Predictions of a model fitted to DFT for materials that may not exist:

In4Si4Ir3Pt (P21)
functional: ML-r²SCAN
formation energy: -0.49 eV/atom

β-Al0.25In0.25Ga1.5O3/β-YGaO3 on β-Al0.75Ga1.25O3(−201)
functional: an ML model of a dielectric-dependent hybrid + SOC
remark: this method failed a lab check
electron barrier from the first layer into the second: 1.00 eV